# Approximate values from a learned model for known or invented materials

With ML-r2SCAN, we obtain for rhombohedral lutetium oxide fluoride (LuOF) (No. 166) a hole mass of 2.8 m_e. With ML-r2SCAN+rVV10, we obtain for monoclinic AsHK2Sn (No. 11) a hole mass of 0.6 m_e. With ML-r2SCAN+rVV10, we obtain for monoclinic Ca4F10Sr (No. 12) a hole mass of 5 m_e. Calculations on tetragonal Ac2Ag2O10Ti3 (No. 139) with ML-r2SCAN yield a hole mass of 3.1 m_e. Calculations on Ac3Ta3Se2O16 (Cmc21) with ML-r2SCAN+rVV10 yield a hole mass of 5 m_e. Calculations on monoclinic Hf3S8Sr2 (No. 12) with ML-r2SCAN yield a hole mass of 1.4 m_e. With ML-r2SCAN+U+rVV10, we obtain for tetragonal Cl10Cs3SU2 (No. 139) a hole mass of 11 m_e. With ML-r2SCAN, we obtain for triclinic O32OsZr15 (No. 1) a hole mass of 17 m_e. Calculations on SrLu2Se4 (Pnma) with ML-r2SCAN+rVV10 yield a hole mass of 0.7 m_e. Calculations on orthorhombic AuKSe3Th (No. 63) with ML-r2SCAN+rVV10 yield a hole mass of 0.9 m_e. Calculations on LiCaIrH6 (F-43m) with ML-r2SCAN yield a hole mass of 12 m_e. Calculations on trigonal Cd2MgO3 (No. 164) with ML-r2SCAN+rVV10, averaged at 300 K yield a mean hole mass of 1.5 mₑ. Calculations on Dy6NpO12 (P1) with ML-r2SCAN yield a hole mass of 22 m_e. With ML-r2SCAN+rVV10, we obtain for trigonal AgCl6CsTh (No. 163) a hole mass of 30 m_e. With ML-r2SCAN+rVV10, we obtain for monoclinic BrInS2Sn (No. 11) a hole mass of 0.9 m_e. Calculations on Na3NbOF6 (P212121) with ML-r2SCAN yield a hole mass of 36 m_e. Calculations on AgMn2InSe4 (I-42m) with ML-r2SCAN+rVV10 yield a hole mass of 1.6 m_e. With ML-r2SCAN+rVV10, we obtain for AgCd2GaSe4 (Pmn21) a hole mass of 0.9 m_e. Calculations on orthorhombic MgNa2O2 (No. 72) with ML-r2SCAN yield a hole mass of 4 m_e. Calculations on triclinic Bi2O6Y (No. 2) with ML-r2SCAN+U yield a hole mass of 5 m_e. Calculations on rhombohedral Ag2F12KV3 (No. 166) with ML-r2SCAN+U yield a hole mass of 9 m_e. Calculations on Sr3Lu4Ti3Bi2O18 (Fmm2) with ML-r2SCAN yield a hole mass of 2.9 m_e. With ML-r2SCAN, we obtain for monoclinic CsO7P2Yb (No. 14) a hole mass of 22 m_e. With ML-r2SCAN, we obtain for K2YbBe2F8 (R-3m) a hole mass of 48 m_e. Calculations on SrSiAs2 (P1) with ML-r2SCAN+rVV10 yield a hole mass of 0.7 m_e. With ML-r2SCAN, we obtain for tetragonal Cu4O17P4SrTi (No. 90) a hole mass of 19 m_e. With ML-r2SCAN+rVV10, we obtain for orthorhombic Fe2HfLi2S5Se2Sn (No. 24) a hole mass of 5 m_e. Calculations on triclinic CaHf15O31 (No. 1) with ML-r2SCAN yield a hole mass of 4 m_e. With ML-r2SCAN+rVV10, we obtain for tetragonal Br10K4Pb3 (No. 139) a hole mass of 0.30 m_e. With ML-r2SCAN+rVV10, we obtain for cubic barium polonide (BaPo) (No. 225) a hole mass of 0.6 m_e. Calculations on tetragonal AlMnO8Sc2V (No. 84) with ML-r2SCAN yield a hole mass of 10 m_e. With ML-r2SCAN+rVV10, we obtain for monoclinic Cs3ScSe6Y2 (No. 12) a hole mass of 0.7 m_e.